# Surrogate-model predictions for possibly hypothetical materials (not first-principles results)

Within ML-r2SCAN meta-GGA, a crystalline YTa/amorphous HfO₂ gate stack (remark: a learned potential made the glass) is found to have a unrelaxed work of separation of 3.81 J/m².
a crystalline Nb₃ZrC₄/amorphous HfSiO₄ gate stack was studied in ML-r2SCAN meta-GGA (remark: a learned potential made the glass), where its unrelaxed work of separation equals 1.13 J/m².
Within ML-r2SCAN meta-GGA, a La₃Cd/amorphous HfO₂ gate stack (remark: a learned potential made the glass) is found to have a unrelaxed work of separation of 2.98 J/m².
Within ML-r2SCAN meta-GGA, a largely disordered AuZr/amorphous Al₂O₃ gate stack, with 2 interfacial O atoms per nm² (remark: a learned potential made the glass) is found to have a unrelaxed work of separation of 3.25 J/m².
Within ML-r2SCAN meta-GGA, a crystalline NbZrN₂/amorphous Al₂O₃ gate stack (remark: a learned potential made the glass) is found to have a unrelaxed work of separation of 1.16 J/m².
a crystalline Nb₃HfC₄/amorphous HfO₂ gate stack was studied in ML-r2SCAN meta-GGA (remark: a learned potential made the glass), where its unrelaxed work of separation equals 1.76 J/m².
Within ML-r2SCAN meta-GGA, a crystalline WZn/amorphous HfSiO₄ gate stack (remark: a learned potential made the glass) is found to have a unrelaxed work of separation of 1.49 J/m².
Within ML-r2SCAN meta-GGA, AlBe on amorphous HfSiO4 (remark: a learned potential made the glass) is found to have a unrelaxed work of separation of 1.56 J/m².
largely disordered PtY on amorphous ZrO2 was studied in ML-r2SCAN meta-GGA (remark: a learned potential made the glass), where its unrelaxed work of separation equals 4.14 J/m².
a Sr₃Nb/amorphous SiO₂ gate stack was studied in ML-r2SCAN meta-GGA (remark: a learned potential made the glass), where its unrelaxed work of separation equals 2.99 J/m².
a Tl₃Cu/amorphous HfO₂ gate stack was studied in ML-r2SCAN meta-GGA (remark: a learned potential made the glass), where its unrelaxed work of separation equals 0.31 J/m².
a Hf₃La/amorphous HfO₂ gate stack was studied in ML-r2SCAN meta-GGA (remark: a learned potential made the glass), where its unrelaxed work of separation equals 3.08 J/m².
Within ML-r2SCAN meta-GGA, Sb3Ca on amorphous Al2O3 with 7 O/nm² between them (remark: a learned potential made the glass) is found to have a unrelaxed work of separation of 2.54 J/m².
Within ML-r2SCAN meta-GGA, an AlCr/amorphous HfO₂ gate stack, with 4.5 interfacial O atoms per nm² (remark: a learned potential made the glass) is found to have a unrelaxed work of separation of 2.97 J/m².
Within ML-r2SCAN meta-GGA, a NbZr/amorphous SiO₂ gate stack (remark: a learned potential made the glass) is found to have a unrelaxed work of separation of 2.85 J/m².
Within ML-r2SCAN meta-GGA, a TaMo/amorphous HfO₂ gate stack (remark: a learned potential made the glass) is found to have a unrelaxed work of separation of 3.02 J/m².
TiN on amorphous HfSiO4 with 7 O/nm² between them was studied in ML-r2SCAN meta-GGA (remark: a learned potential made the glass), where its unrelaxed work of separation equals 3.32 J/m².
a largely disordered LaPt/amorphous Al₂O₃ gate stack was studied in ML-r2SCAN meta-GGA (remark: a learned potential made the glass), where its unrelaxed work of separation equals 3.05 J/m².
Within ML-r2SCAN meta-GGA, an AuGa/amorphous ZrO₂ gate stack, with 4.5 interfacial O atoms per nm² (remark: a learned potential made the glass) is found to have a unrelaxed work of separation of 3.05 J/m².
Within ML-r2SCAN meta-GGA, Lu3Sn on amorphous Al2O3 (remark: a learned potential made the glass) is found to have a unrelaxed work of separation of 3.13 J/m².
a largely disordered Lu₃Pd/amorphous HfSiO₄ gate stack, with 7 interfacial O atoms per nm² was studied in ML-r2SCAN meta-GGA (remark: a learned potential made the glass), where its unrelaxed work of separation equals 3.25 J/m².
Within ML-r2SCAN meta-GGA, an Ir₃Y/amorphous ZrO₂ gate stack (remark: a learned potential made the glass) is found to have a unrelaxed work of separation of 3.19 J/m².
Within ML-r2SCAN meta-GGA, a crystalline IrNi/amorphous Al₂O₃ gate stack (remark: a learned potential made the glass) is found to have a unrelaxed work of separation of 1.35 J/m².
a Ni₃Al/amorphous Al₂O₃ gate stack, with 2 interfacial O atoms per nm² was studied in ML-r2SCAN meta-GGA (remark: a learned potential made the glass), where its unrelaxed work of separation equals 2.06 J/m².
Within ML-r2SCAN meta-GGA, a crystalline Hf₃Nb/amorphous Al₂O₃ gate stack (remark: a learned potential made the glass) is found to have a unrelaxed work of separation of 4.08 J/m².
Within ML-r2SCAN meta-GGA, IrLu on amorphous HfSiO4 (remark: a learned potential made the glass) is found to have a unrelaxed work of separation of 2.24 J/m².
Within ML-r2SCAN meta-GGA, a W₃Tc/amorphous ZrO₂ gate stack, with 2 interfacial O atoms per nm² (remark: a learned potential made the glass) is found to have a unrelaxed work of separation of 3.30 J/m².
Within ML-r2SCAN meta-GGA, a TlZn/amorphous SiO₂ gate stack (remark: a learned potential made the glass) is found to have a unrelaxed work of separation of 0.07 J/m².
Within ML-r2SCAN meta-GGA, a crystalline V₃WN₄/amorphous HfO₂ gate stack (remark: a learned potential made the glass) is found to have a unrelaxed work of separation of 2.00 J/m².
Within ML-r2SCAN meta-GGA, Y3Pd on amorphous SiO2 (remark: a learned potential made the glass) is found to have a unrelaxed work of separation of 3.27 J/m².
a crystalline Hf₃PtN₄/amorphous Al₂O₃ gate stack was studied in ML-r2SCAN meta-GGA (remark: a learned potential made the glass), where its unrelaxed work of separation equals 1.31 J/m².
a largely disordered Hf₃Ru/amorphous Al₂O₃ gate stack was studied in ML-r2SCAN meta-GGA (remark: a learned potential made the glass), where its unrelaxed work of separation equals 4.13 J/m².